# Learned estimates of DFT results for known or invented materials

Formula  Symmetry  Method  Optical birefringence
MgB₅H₈C₅Br₂N₂  Cmmm, orthorhombic  ML-HSE06  0.221
Zn4Al7CrO16  Pm  ML-HSE06, on the structure from r²SCAN+U, of the electrons alone, at long wavelengths  0.022
NaZnN  F4̄3m, cubic  ML-r2SCAN  0.059
ordered CaTe₀.₅S₀.₅  Pna2₁, orthorhombic  ML-r²SCAN, of the electrons alone, at long wavelengths  0.033